Estimated by a model fitted to DFT

When cubic YPt3 (100) covered by cubic ScPt3 (110) is calculated with surrogate r²SCAN+rVV10, the W_sep is 4.16 J m⁻².